Machine-learning estimates, not calculations

[ML-predicted r²SCAN+rVV10] rhombohedral boron subarsenide (101̄1) on top of orthorhombic calcium chloride (010): separation work = 0.79 J/m2
[ML-predicted r²SCAN+rVV10] F-43m CuCl(111)A on P63/mmc BaAgP(0001): separation work = 0.63 J/m2
[ML-predicted r²SCAN+rVV10] Pm-3m BaNbO3(110) on Pnma ScAlO3(001) (remark: this method failed a lab check: work of separation): separation work = 1.87 J/m2
[ML-predicted r²SCAN+rVV10] orthorhombic YGe (111) on top of hexagonal AuSn (101̄0): separation work = 1.58 J/m2